Machine-learning estimates, not calculations

{"formula": "Ni(111) on KBr(110) (rock salt structure)", "xc": "estimated r²SCAN+rVV10", "remark": "this method failed a lab check: a work of adhesion's change between two substrates", "work of separation [J/m²]": 0.52}
{"formula": "Ni₂Si(001)/TaTe₂(201̄) interface", "xc": "estimated r²SCAN+rVV10", "work of separation [J/m²]": 1.21}
{"formula": "Hf(101̄1)/Pt(111) interface", "xc": "estimated r²SCAN+rVV10", "work of separation [J/m²]": 5.84}
{"formula": "NdOBr(001)/t-ZrO₂(001) interface", "xc": "estimated r²SCAN+rVV10", "work of separation [J/m²]": 0.29}
{"formula": "Fm-3m NiSi2(110) on Cmcm HfSi2(021)", "xc": "estimated r²SCAN+rVV10", "work of separation [J/m²]": 1.96}
{"formula": "LaRu₂(110)/Ca₃WO₆(010) interface", "xc": "estimated r²SCAN+rVV10", "remark": "this method failed a lab check: work of separation", "work of separation [J/m²]": 2.18}
{"formula": "Ag₂ZnSnS₄(001)/WO₃(001) interface", "xc": "estimated r²SCAN+rVV10", "work of separation [J/m²]": 0.4}
{"formula": "LiPb(112̄0)/Cr₂AlC(0001) interface", "xc": "estimated r²SCAN+rVV10", "work of separation [J/m²]": 2.6}
{"formula": "MoGe₂(001)/hexagonal CdSe(101̄0) interface", "xc": "estimated r²SCAN+rVV10", "remark": "this method failed a lab check: work of separation", "work of separation [J/m²]": 1.13}
{"formula": "Mg(0001)/BeO(101̄0)", "xc": "estimated r²SCAN+rVV10", "remark": "this method failed a lab check: a work of adhesion's change between two substrates", "work of separation [J/m²]": 0.39}
{"formula": "Nb₂B₃(010)/MnO(100) interface", "xc": "estimated r²SCAN+rVV10", "remark": "this method failed a lab check: work of separation", "work of separation [J/m²]": 2.83}
{"formula": "P213 RuSi(110) on I-43d Th3Sb4(110)", "xc": "estimated r²SCAN+rVV10", "work of separation [J/m²]": 2.54}
{"formula": "Hf(0001)/Pb₂O₃(100) interface", "xc": "estimated r²SCAN+rVV10", "remark": "this method failed a lab check: work of separation", "work of separation [J/m²]": 4.42}
{"formula": "α-W(110)/FePt(100) interface", "xc": "estimated r²SCAN+rVV10", "work of separation [J/m²]": 5.1}
{"formula": "BiOBr(001)/Ba₂ZrS₄(001) interface", "xc": "estimated r²SCAN+rVV10", "work of separation [J/m²]": 0.28}
{"formula": "TaB₂(0001)/Tl₂O(0001) interface", "xc": "estimated r²SCAN+rVV10", "remark": "this method failed a lab check: work of separation", "work of separation [J/m²]": 1.44}
{"formula": "KAuO₂(011)/ZnSiN₂(100) interface", "xc": "estimated r²SCAN+rVV10", "work of separation [J/m²]": 1.38}
{"formula": "R-3c LaCuO3(10-14) on Pm-3n Nb3Au(100)", "xc": "estimated r²SCAN+rVV10", "work of separation [J/m²]": 4.84}
{"formula": "Ni(001) on PbF2(110) (fluorite structure)", "xc": "estimated r²SCAN+rVV10", "remark": "this method failed a lab check: a work of adhesion's change between two substrates", "work of separation [J/m²]": 0.9}
{"formula": "ZrMo₂(111)/ScRh₃(100) interface", "xc": "estimated r²SCAN+rVV10", "work of separation [J/m²]": 5.62}
{"formula": "Ni₃Sn₄(001)/LaCuO₂(112̄0) interface", "xc": "estimated r²SCAN+rVV10", "remark": "this method failed a lab check: work of separation", "work of separation [J/m²]": 0.89}
{"formula": "BaPd(010)/SnTe(110) interface", "xc": "estimated r²SCAN+rVV10", "remark": "this method failed a lab check: work of separation", "work of separation [J/m²]": 1.16}
{"formula": "NiSb₂(010)/CuPN₂(110) interface", "xc": "estimated r²SCAN+rVV10", "remark": "this method failed a lab check: work of separation", "work of separation [J/m²]": 1.12}
{"formula": "Pm-3m LaMg(100) on P63/mmc LaSeF(10-12)", "xc": "estimated r²SCAN+rVV10", "remark": "this method failed a lab check: work of separation", "work of separation [J/m²]": 1.4}